According to ML-DFT-r2SCAN, TaFeCaSrO6(20-1) surface (space group P2_1, No. 4) has a surface energy per unit area of 1.29 J m⁻².
According to ML-DFT-r2SCAN, ordered Mg0.25Zn0.75S(10-11) surface (space group P3m1, No. 156) has a surface energy per unit area of 0.64 J m⁻².
At the ML-DFT-r2SCAN level, the (11-2) surface of Sc2SbTe2Se (space group C2/m) shows a surface energy per unit area of 0.32 J m⁻².
At the ML-DFT-r2SCAN level, PrNa2IO6(010) surface (space group P2_1/c, No. 14) shows a surface energy per unit area of 1.08 J m⁻².